LaRuGe2Si in I4mm / ML-r2SCAN meta-GGA / Drude plasma energy ħΩ_p: 4.11 eV